Surrogate-model predictions

cubic Y2O3 (space group Ia-3), complex of a N_O substitution and substitutional N on the O sublattice | surrogate HSE06 (remark: shallow levels aren't counted) | ε(+1/0) − E_V: 3 eV
β-Si3N4 (space group P63/m), C_N substitution paired with C substituting for N | ML-estimated HSE06 | neutral binding energy: 0.83 eV
rock-salt MgO, chlorine atom at an interstitial site beside germanium replacing a magnesium atom | surrogate HSE06 | binding energy (positive if they attract) (Ge_Mg(0) + Cl_i(-1) → Ge_Mg–Cl_i(-1)): 0.82 eV
anatase (TiO2), molybdenum in place of one titanium atom next to yttrium at a titanium site | ML-estimated HSE06 | energy gain upon Mo_Ti(+2) + Y_Ti(-1) → Mo_Ti–Y_Ti(+1): 0.2 eV
zinc-blende GaAs, N on As's site next to interstitial Cl | ML-estimated HSE06 (remark: shallow levels aren't counted) | transition level below conduction band (+1/0): 0.56 eV
α-quartz SiO2 (space group P3221), N_O-Fe_i complex | surrogate HSE06 (remark: shallow levels aren't counted) | 0/-1 ionization level above the VBM: 6.01 eV
monoclinic Ga2O3, Al on Ga's site next to Fe on Ga's site | estimated HSE06 | charge-neutral pair binding energy: 0 eV
α-Al2O3, interstitial Cr next to interstitial O | surrogate HSE06 (remark: shallow levels aren't counted) | distance of the 0/-1 level below the conduction band: 3.42 eV